# ML estimates (not calculations)

| compound | space group | theory | remark | result |
|---|---|---|---|---|
| Ag7Bi3P3O2F5 | P4/nmm | ML-r2SCAN meta-GGA | - | shear modulus μ 22.6 GPa |
| amorphous PbO–BaO–Bi2O3 (54.5 mol% PbO, 40.8 mol% BaO, 4.7 mol% Bi2O3) | - | ML-r2SCAN+rVV10 | a learned potential made the glass | gravimetric density 7.03 g cm⁻³ |
| As2P2PbSe2S7 | P21/c | ML-r2SCAN and r2SCAN+rVV10 | - | ion-clamped dielectric constant 6.52 |
| CuMnGaSe3 | Cm | ML-r2SCAN meta-GGA | - | conduction-band effective mass 0.162 m₀ |